# Values estimated by a neural network for possibly hypothetical materials (not first-principles results)

tetragonal PrOCl(001)/orthorhombic perovskite BaTiO₃(100) stack | ML-r²SCAN+rVV10 with HSE06 band edges (remark: 4f levels left out) | valence band lineup (PrOCl measured from BaTiO₃) -1.41 eV
scheelite-type CaWO₄(001)/MoSi2-type OsAl₂(001) stack | ML-r²SCAN+rVV10 with HSE06 band edges | valence band lineup (CaWO₄ measured from OsAl₂) -4.50 eV
Pnnm PtO2(110) on I41/a SrWO4(001) | ML-r²SCAN+rVV10 with HSE06 band edges | valence band lineup (PtO₂ measured from SrWO₄) 1.48 eV
body-centered cubic Ag₃PO₄(110)/rock-salt NiO(100) stack | ML-r²SCAN+rVV10 with HSE06 band edges | valence band lineup (Ag₃PO₄ measured from NiO) -0.05 eV
antifluorite Na₂O(111)/Fe(100) [Fd3̄m] stack, coincidence cell 3 | ML-r²SCAN+rVV10 with HSE06 band edges | valence band lineup (Na₂O measured from Fe) -0.77 eV
cubic PbTe(110)/B3 AlSb(110) stack | ML-r²SCAN+rVV10 with HSE06 band edges | valence band lineup (PbTe measured from AlSb) -0.30 eV
antifluorite Na₂O(110)/cubic C(111) stack | ML-r²SCAN+rVV10 with HSE06 band edges | valence band lineup (Na₂O measured from C) -0.56 eV
hexagonal BN(0001)/trigonal ZrS₂(0001) stack, coincidence cell 2 | ML-r²SCAN+rVV10 with HSE06 band edges | valence band lineup (BN measured from ZrS₂) 0.19 eV
orthorhombic TlAgTe(101)/hexagonal InGaO₃(112̄0) stack | ML-r²SCAN+rVV10 with HSE06 band edges | valence band lineup (TlAgTe measured from InGaO₃) 2.51 eV
InSe(0001) [P6₃/mmc]/rhombohedral KYS₂(0001) stack | ML-r²SCAN+rVV10 with HSE06 band edges | valence band lineup (InSe measured from KYS₂) -1.21 eV
cubic SrZrO₃(110)/rhombohedral MnTiO₃(101̄4) stack | ML-r²SCAN+rVV10 with HSE06 band edges | valence band lineup (SrZrO₃ measured from MnTiO₃) -1.20 eV
hexagonal WSe₂(0001)/rhombohedral IrF₃(101̄4) stack, coincidence cell 2 | ML-r²SCAN+rVV10 with HSE06 band edges | valence band lineup (WSe₂ measured from IrF₃) 0.55 eV
cubic RbF(100)/quartz-type AlAsO₄(101̄2) stack, coincidence cell 2 | ML-r²SCAN+rVV10 with HSE06 band edges | valence band lineup (RbF measured from AlAsO₄) 0.33 eV
orthorhombic Ba₂ZnSb₂(010)/TiO₂(101) [I4₁/amd] stack | ML-r²SCAN+rVV10 with HSE06 band edges | valence band lineup (Ba₂ZnSb₂ measured from TiO₂) 3.48 eV
trigonal La₂O₃(0001)/hexagonal WS₂(0001) stack | ML-r²SCAN+rVV10 with HSE06 band edges | valence band lineup (La₂O₃ measured from WS₂) -1.03 eV
R-3m Ca2PI(10-14) on Imma MgB7(010) | ML-r²SCAN+rVV10 with HSE06 band edges | valence band lineup (Ca₂PI measured from MgB₇) -0.28 eV
tetragonal CdZnTe₂(100) [zincblende (110)]/tetragonal AgLaOS(001) stack | ML-r²SCAN+rVV10 with HSE06 band edges | valence band lineup (CdZnTe₂ measured from AgLaOS) -0.05 eV
SiC(110) [F4̄3m]/orthorhombic LaGaO₃(100) stack | ML-r²SCAN+rVV10 with HSE06 band edges | valence band lineup (SiC measured from LaGaO₃) 2.78 eV
Pnma YScO3(100) on P42/mnm ZnF2(110) | ML-r²SCAN+rVV10 with HSE06 band edges | valence band lineup (YScO₃ measured from ZnF₂) 1.70 eV
Cc Cu2SiSe3(010) on P-43m Cu3VS4(110) | ML-r²SCAN+rVV10 with HSE06 band edges | valence band lineup (Cu₂SiSe₃ measured from Cu₃VS₄) 0.26 eV
Fm-3m MgS(100) on Ia-3 Sc2O3(100) | ML-r²SCAN+rVV10 with HSE06 band edges | valence band lineup (MgS measured from Sc₂O₃) 1.60 eV
monoclinic LaNbO₄(110)/cubic ZnSe(110) stack | ML-r²SCAN+rVV10 with HSE06 band edges | valence band lineup (LaNbO₄ measured from ZnSe) -1.46 eV
cubic Cu₃NbS₄(110)/cubic PbTiO₃(100) stack, coincidence cell 3 | ML-r²SCAN+rVV10 with HSE06 band edges | valence band lineup (Cu₃NbS₄ measured from PbTiO₃) 0.96 eV
Fm-3m BaF2(110) on Pnma SnSe(100) | ML-r²SCAN+rVV10 with HSE06 band edges | valence band lineup (BaF₂ measured from SnSe) -4.51 eV
trigonal BaMg₂P₂(0001)/rhombohedral Ga₂O₃(011̄2) stack | ML-r²SCAN+rVV10 with HSE06 band edges | valence band lineup (BaMg₂P₂ measured from Ga₂O₃) 2.88 eV
α-NaFeO2-type KBiS₂(101̄4)/t-ZrO₂(001) stack, coincidence cell 2 | ML-r²SCAN+rVV10 with HSE06 band edges | valence band lineup (KBiS₂ measured from ZrO₂) 2.62 eV
cubic SrF₂(110)/cubic KHgF₃(110) stack | ML-r²SCAN+rVV10 with HSE06 band edges | valence band lineup (SrF₂ measured from KHgF₃) -2.63 eV
R-3m NaTlO2(10-14) on Fm-3m Rb2O(111) | ML-r²SCAN+rVV10 with HSE06 band edges | valence band lineup (NaTlO₂ measured from Rb₂O) -1.58 eV
rhombohedral AgScO₂(011̄2)/chalcopyrite CuInTe₂(001) stack | ML-r²SCAN+rVV10 with HSE06 band edges | valence band lineup (AgScO₂ measured from CuInTe₂) -1.65 eV
Fm-3m Rb2Se(111) on R-3c Al2O3(01-12) | ML-r²SCAN+rVV10 with HSE06 band edges | valence band lineup (Rb₂Se measured from Al₂O₃) 2.74 eV
tetragonal CdZnTe₂(100) [zincblende (110)]/monoclinic BiVO₄(010) stack | ML-r²SCAN+rVV10 with HSE06 band edges | valence band lineup (CdZnTe₂ measured from BiVO₄) 2.37 eV
tetragonal SmSF(001)/zinc-blende BN(100) stack, coincidence cell 2 | ML-r²SCAN+rVV10 with HSE06 band edges (remark: 4f levels left out) | valence band lineup (SmSF measured from BN) -0.57 eV